# Approximate values from a learned model for known or invented materials (not calculations)

Formula & Method & Remark & Predicted Tauc gap [eV] \\
\hline
amorphous magnesium germanium oxynitride (Mg0.54Ge0.46O0.745N0.476) & ML-r2SCAN with HSE06's shift & a learned potential made the glass; this method failed a lab check & 3.44 \\
amorphous Ta92Y8 oxide & ML-r2SCAN with HSE06's shift & a learned potential made the glass; this method failed a lab check & 4.68 \\
a-Al0.77Si0.1Zr0.08Ba0.05Ox & ML-r2SCAN with HSE06's shift & a learned potential made the glass; this method failed a lab check & 5.78 \\
amorphous Hf63Sc37 oxynitride with 10% N & ML-r2SCAN with HSE06's shift & a learned potential made the glass; this method failed a lab check & 4.27 \\
amorphous Si23As36Fe10Se31 & ML-r2SCAN with HSE06's shift & a learned potential made the glass; this method failed a lab check & 1.57 \\
a-S0.73Te0.18Al0.09 & ML-r2SCAN with HSE06's shift & a learned potential made the glass; this method failed a lab check & 1.18 \\
amorphous hafnium zirconium silicon oxide (Zr/(Hf+Zr+Si) = 0.12, Si/(Hf+Zr+Si) = 0.07) & ML-r2SCAN with HSE06's shift & a learned potential made the glass; this method failed a lab check & 5.43 \\
amorphous Ge53Ga18Se29 & ML-r2SCAN with HSE06's shift & a learned potential made the glass; this method failed a lab check & 0.70 \\
a-Hf0.78Sc0.22Ox & ML-r2SCAN with HSE06's shift & a learned potential made the glass; this method failed a lab check & 5.45 \\
a-GaBAlOx (Ga:B:Al = 71:17:12) & ML-r2SCAN with HSE06's shift & a learned potential made the glass; this method failed a lab check & 3.90 \\
a-Ge0.43Si0.41As0.16 & ML-r2SCAN with HSE06's shift & a learned potential made the glass; this method failed a lab check & 0.92 \\
a-Ge0.31Ga0.29In0.28Zn0.12Ox & ML-r2SCAN with HSE06's shift & a learned potential made the glass; this method failed a lab check & 2.93 \\
amorphous tin hafnium oxynitride (Sn0.54Hf0.46O1.455N0.364) & ML-r2SCAN with HSE06's shift & a learned potential made the glass; this method failed a lab check & 2.92 \\
amorphous Au50La41Ti9 oxide & ML-r2SCAN with HSE06's shift & a learned potential made the glass; this method failed a lab check & 3.44 \\
a-Y0.57Mg0.43Ox & ML-r2SCAN with HSE06's shift & a learned potential made the glass; this method failed a lab check & 4.98 \\
amorphous P61Ga39 oxide & ML-r2SCAN with HSE06's shift & a learned potential made the glass; this method failed a lab check & 5.83 \\
amorphous hafnium aluminum oxynitride (Hf0.55Al0.45O1.291N0.323) & ML-r2SCAN with HSE06's shift & a learned potential made the glass; this method failed a lab check & 4.24 \\
a-HfTiZrOx (Hf:Ti:Zr = 37:36:27) & ML-r2SCAN with HSE06's shift & a learned potential made the glass; this method failed a lab check & 4.30 \\
amorphous Mo90Pb10 oxide & ML-r2SCAN with HSE06's shift & a learned potential made the glass; this method failed a lab check & 3.91 \\
a-Se0.59Sb0.35Ge0.06 & ML-r2SCAN with HSE06's shift & a learned potential made the glass; this method failed a lab check & 1.38 \\
a-Se0.44Te0.36In0.2 & ML-r2SCAN with HSE06's shift & a learned potential made the glass; this method failed a lab check & 0.83 \\
a-Zr0.37Se0.33Sb0.3 & ML-r2SCAN with HSE06's shift & a learned potential made the glass; this method failed a lab check & 1.66 \\
amorphous silicon boron oxynitride (Si0.79B0.21O0.501N0.93) & ML-r2SCAN with HSE06's shift & a learned potential made the glass; this method failed a lab check & 4.77 \\
a-Y0.56Zr0.44Ox & ML-r2SCAN with HSE06's shift & a learned potential made the glass; this method failed a lab check & 5.26 \\